Estimated by a model fitted to DFT

Within surrogate r²SCAN+rVV10, F-43m BeS(110) on I4/mcm TlInTe2(110) is found to have a work of separation of 0.3 J/m².